Values estimated by a neural network for known or invented materials (not simulated directly)

formula  symmetry  case  theory  remark  result
Mg3IrPd2In3  C2/m, no. 12  -  ML-r²SCAN  -  luminous transmittance of a 10 nm thick film 31 %
Ba2VCu2  R-3m, no. 166  -  ML-r²SCAN+rVV10  -  first (lowest) plasmon energy 8 eV
CeTh2C2N  R-3m, no. 166  -  ML-r²SCAN  -  largest frequency gap in the phonon band structure 31 1/cm
CsErCdTe3  Cmcm, no. 63  Li at the Cd position  ML-r²SCAN+rVV10 with HSE06 band edges  further charges may be stable; 4f levels left out  E_CBM - E(0/-1) 2.1 eV
Ba8Ag3Au2  Cmmm  -  ML-r²SCAN  -  imaginary part of the interband dielectric function at 3 eV 4.6
SrGe(SbO4)2  C2/m, no. 12  -  ML-r²SCAN + SOC  -  valence-band spin-splitting coefficient α 0.000 eV Å
Sr2Au4GeSn3  P-4m2  -  ML-r²SCAN  -  spin-orbit-corrected cohesive energy E_coh 3.7 eV atom⁻¹
SrYSi2Ir2Pd5  Cmce, no. 64  -  ML-r²SCAN  -  unscreened plasma energy of the conduction electrons 3.3 eV
Rb2Fe3S6  C222  -  ML-r²SCAN  -  estimated E_g^dir (with SOC) 1.0 eV
Cs5MnB8  Cmmm  -  ML-r²SCAN+U+rVV10  -  gap to the next-higher conduction band in the same spin channel 0.1 eV
Ti2MgPd4Sn  R-3m, no. 166  -  ML-r²SCAN  -  mean ε2 over 800–2500 nm (interband only, no Drude term) 34
Ba2NiAu2PtTl2In2  Pm, no. 6  -  ML-r²SCAN  -  electronic DOS g(E_F) 0.50 per eV per atom